Calculated results with some random noise added

approximate HSE06 run on monoclinic HfO2, N on O's site next to interstitial Li (remark: N_O–Li_i(+6) may not be converged; N_O–Li_i(+5) may not be converged) finished: transition level above valence band (+6/+5) = 0.7 eV
approximate HSE06 run on quartz-type GeO2, P_Ge substitution (remark: the host may rearrange around P_Ge(-1)) finished: +1/-1 level relative to the VBM = 5.28 eV
approximate HSE06 run on 4H-SiC, C vacancy paired with substitutional Cl on the C site at nearest-neighbour distance (remark: Cl_C–v_C(0) has rearranged away from the named sites; Cl_C–v_C(-1) has rearranged away from the named sites) finished: E(0/-1) − E_VBM = 3.07 eV
approximate HSE06 run on 2H-WS2 in P63/mmc, N_S-V_W complex finished: transition level above valence band (-1/-2) = 1.28 eV